* cubic BiCo6La12 [Im-3]: ML-DFT-r2SCAN rigidity modulus 15 GPa
* rhombohedral TaLiS3 [R3c], diffusion of interstitial lithium, ion charge: 1, path: the easiest: ML-r2SCAN on a learned potential's paths migration barrier Em 0.5 eV
* monoclinic GaMnGdCdO6 [P21]: ML-r2SCAN+U bulk modulus K 197 GPa
* a-HfO2-ZnO (molar ratio 89:11): ML-r2SCAN+rVV10 (remark: a learned potential made the glass) mass per unit volume 9.3 g/cm^3